Within ML-r2SCAN+rVV10, a-Ti0.65La0.3Ta0.05Ox (remark: a learned potential made the glass) is found to have a ΔE_form of -3.50 eV atom⁻¹. Within ML-r2SCAN with hybrid band edges, the amorphous Ta0.7La0.3O1.89N0.21/ML WSe2 interface (remark: a learned potential made the glass; this method failed a lab check) is found to have a conduction-edge offset (insulator relative to the semiconductor) of 1.03 eV. Within ML-r2SCAN meta-GGA, Mg3Sc2Ga3 (space group Pm-3m) is found to have an electron-phonon resistivity at 300 K of 17.0 μΩ cm. a Ta2MoB6(10-12) slab (space group P6/mmm) was studied in ML-r2SCAN meta-GGA, where its γ_surf equals 1.70 J m-2.